## ScNi3Al2 (space group P-3m1)
ML-DFT-r2SCAN results
bulk elastic modulus: 149 GPa

## Cu2NiWS6 (space group No. 4), migration of the Cu vacancy, path: the easiest
ML-r2SCAN+rVV10 on a learned potential's paths results
diffusion barrier: 0.91 eV

## DyFeB (space group No. 129), neutral B vacancy (VB), B-rich
ML-DFT (LDA) results
E_f: 2.63 eV

## ScPdIrSi2 (space group No. 119)
ML-DFT-r2SCAN results
G-modulus: 73 GPa

## CuAu(101) on HfO2(110) (polar orthorhombic hafnia structure)
ML-r2SCAN+rVV10 results
remark: this method failed a lab check
work of separation W_sep: 1.24 J/m^2

## MgTa2O6 (space group Pbcn), O migration by the vacancy mechanism, charge: -2, path: the easiest
ML-r2SCAN on a learned potential's paths results
diffusion barrier: 1.17 eV

## Os(0001) on top of Ta-terminated TaB2(0001)
ML-r2SCAN+rVV10 results
remark: this method failed a lab check
work of separation W_sep: 6.41 J/m^2

## SrYCuSe2S (space group No. 63)
ML-DFT-r2SCAN results
ε_inf: 6.59

## Sc (space group No. 194), Ag in dilute solid solution
ML-DFT-r2SCAN results
enthalpy of dissolution of the solute from its elemental form: -0.12 eV

## Ca4Nb2O9 (space group P21/c), (10-3) surface, from the bulk band edges
ML-DFT-HSE06 results
valence band maximum below the vacuum level: 7.25 eV

## ScV3 (space group Pm-3m)
ML-r2SCAN, from the Fermi surface results
directionally averaged Drude plasma energy: 3.01 eV

## Hf12Ga2Ni5Ge5 (space group No. 12)
ML-DFT-r2SCAN results
Drude plasma energy ħΩ_p: 2.13 eV

## Cu2SBr (space group No. 122)
ML-r2SCAN+D4 results
ΔEf: -0.29 eV atom⁻¹

## Ru4SeS7 (space group No. 148), S vacancy (VS), in the growth that favours it most
ML-r2SCAN+rVV10 with HSE06 band edges results
remark: further charges may be stable
formation energy (EF = Eg/2): 2.42 eV

## AcBe2Zn3AuO7 (space group No. 2)
ML-DFT-r2SCAN results
remark: without LO-TO splitting
highest-frequency Γ mode without LO–TO splitting: 854 1/cm

## Na2LaReN4 (space group No. 31)
ML-DFT-r2SCAN results
mh*: 3.7 mₑ